A fitted model's guesses for possibly hypothetical materials (not calculations):

Task: estimate the ML-PBEsol result for Y3Re8Ge (space group I41/amd).
Answer: shear modulus G 67 GPa

Task: estimate the ML-r2SCAN+rVV10 with HSE06 band edges result for Cmcm CsCuO(110) on Pnnm InS(100).
Answer: E$_v$(CsCuO) - E$_v$(InS) 1.61 eV